formula & space group & case & theory & remark & result \\
\hline
triclinic ThMo6Se2S6 & P-1 & (01-1) slab & ML-DFT-r2SCAN & - & surface formation energy 0.69 J/m^2 \\
tetragonal Co5GeSi & P4/mmm & (112) slab & ML-RPBE & - & E_ads(O) from RPBE -0.15 eV \\
orthorhombic Nd3Ru3Si & Pbcn & - & ML-DFT-r2SCAN & - & bulk elastic modulus 105 GPa \\
cubic Co (cobalt) & Im-3m & vanadium dissolved at low concentration & ML-DFT-r2SCAN & - & heat of solution ΔH_sol from the pure element -0.46 eV \\
tetragonal ordered Mg0.5Hg0.5SiP2 & I-4 & native Si interstitial (Si_i) & ML-r2SCAN with HSE06 band edges & further charges may be stable & ε(0/1+) − Ev 1.41 eV \\
a-Ge0.13Se0.87 & - & - & an ML model of a learned potential & - & ρ_mass 4.01 g/cm^3 \\
YW2MoO8 & P2/c & - & ML-DFT-HSE06 & - & estimated VBM–CBM gap 1.29 eV \\
orthorhombic InY2N3 & Cmc21 & Y_In–In_Y double antisite, charge: 0 & ML-DFT-r2SCAN & - & energy required to interchange two atoms on nearby lattice sites 0.69 eV \\
monoclinic Zn3Al2Te6 & C2 & (101) slab & ML-r2SCAN+rVV10 & - & ionization energy 5.48 eV \\
rhombohedral ordered Zn0.5Hg0.5Ag2GeTe2S2 & R-3m & - & ML-DFT-r2SCAN & - & heat of formation -0.19 eV/atom \\
Au0.0625Ag0.9375/Si0.03125Ge0.96875 on Si0.90625Ge0.09375(001) & - & - & ML-HSE06 with spin–orbit coupling & this method failed a lab check & VBO (Au0.0625Ag0.9375 relative to Si0.03125Ge0.96875) -0.53 eV \\
MoSi2(110)–ML PdSe2 interface & - & - & ML-r2SCAN+rVV10 & - & unrelaxed W_sep 2.11 J/m^2 \\
TlFe(PS4)2 & I-4m2 & - & ML-DFT-r2SCAN & - & me* 7.2 m₀ \\
orthorhombic As2Se2O & Pnma & (201) slab & ML-r2SCAN+D4 & - & surface formation energy 0.20 J/m^2 \\
monoclinic Ba3ZnO4 & P21/m & - & ML-DFT-r2SCAN & - & bulk elastic modulus 70 GPa \\
amorphous Si47Ta37La16 oxynitride with 40% N & - & - & ML-DFT-r2SCAN & a learned potential made the glass & energy of formation per atom -2.25 eV/atom \\